MgH2P2O7 [C2/c] was studied in ML-HSE06, where its high-frequency relative permittivity equals 2.4.
Rb3Au3Sb2 [R-3m] was studied in ML-r²SCAN, where its high-frequency relative permittivity equals 8.
Within ML-r²SCAN, NaMgScTeSe2 [Imm2] is found to have a high-frequency relative permittivity of 6.4.
TiGe2O6 [Pmn21] was studied in ML-r²SCAN, where its electronic contribution to the dielectric constant from r2SCAN equals 5.0.
Within ML-r²SCAN, KRa3Zr2O8 [R3] is found to have a high-frequency relative permittivity of 4.2.
Within ML-HSE06, on the structure from r2SCAN, Cs2SnGeBr6 [R3] is found to have an optical dielectric constant ε∞ calculated with HSE06 of 4.5.
beryllium selenide (BeSe) [F-43m] was studied in ML-r2SCAN and r2SCAN+rVV10, where its high-frequency relative permittivity equals 5.6.
LiMnF3 [P3c1] was studied in ML-HSE06, where its high-frequency relative permittivity equals 2.1.